{"formula": "tetragonal Sc4GaSb4", "sg": "P4_2/nmc, tetragonal", "xc": "ML-r²SCAN+rVV10", "Im ε_inter at ħω = 1.5 eV": 16.4}
{"formula": "CaScIrO6", "sg": "P312", "xc": "ML-r²SCAN", "energy width of the spin-wave spectrum [meV]": 154}
{"formula": "monoclinic lithium guanidinate", "sg": "P2_1/c, monoclinic", "case": "at 300 K", "xc": "ML-r²SCAN+rVV10", "κph [W m⁻¹ K⁻¹]": 3.8}
{"formula": "monoclinic Ba2VF6", "sg": "P2_1/c, monoclinic", "xc": "ML-r²SCAN+U", "paramagnetic Curie–Weiss temperature [K]": 7}